{"formula": "BaLu2O4", "sg": "Cmcm", "case": "(101) surface, from the bulk band edges", "xc": "ML-r2SCAN meta-GGA", "ionization potential [eV]": 4.58}
{"formula": "ScSnPo3", "sg": "R-3", "case": "(0001)-oriented surface", "xc": "ML-r2SCAN+rVV10", "ionization potential [eV]": 5.07}
{"formula": "La2YGa4", "sg": "Immm", "xc": "ML-r2SCAN meta-GGA", "resistivity at 300 K [μΩ cm]": 96}
{"formula": "Fe3Ca8", "sg": "C2/c", "case": "(10-1)-oriented surface", "xc": "ML-r2SCAN meta-GGA", "adsorption energy of OH by r2SCAN [eV]": -2.41}
{"formula": "Ge2SnSe4", "sg": "P21/c", "xc": "ML-r2SCAN+rVV10", "remark": "without LO-TO splitting", "highest zone-center phonon frequency [cm⁻¹]": 260}
{"formula": "LiMnP", "sg": "R3", "xc": "ML-r2SCAN meta-GGA", "formation energy [eV per atom]": -0.71}
{"formula": "Ag8TiSe6", "sg": "Pmn21", "case": "(120)-oriented surface", "xc": "ML-r2SCAN+rVV10", "ionization potential [eV]": 5.56}
{"formula": "a-GeAsTeSe (atomic ratio Ge:As:Te:Se = 22:22:45:11)", "xc": "ML-r2SCAN meta-GGA", "remark": "a learned potential made the glass", "static dielectric constant": 19.6}
{"formula": "Mo2B contact to 6H-SiC (000-1)", "xc": "ML-r2SCAN meta-GGA", "interface energy [J/m²]": 2.49}
{"formula": "ErSi on SiGe(110)", "xc": "ML-r2SCAN with HSE06 band edges", "remark": "this method failed a lab check; 4f levels left out", "electron barrier [eV]": 0.68}
{"formula": "Fr3P2I9", "sg": "P-3m1", "case": "(10-10)-oriented surface", "xc": "ML-r2SCAN+rVV10", "surface energy [J/m²]": 0.19}
{"formula": "AgGaSe2 (silver gallium selenide)", "sg": "I-42d", "case": "neutral Vac(Ga) defect, Ga-rich", "xc": "ML-r2SCAN meta-GGA", "formation energy [eV]": 3.72}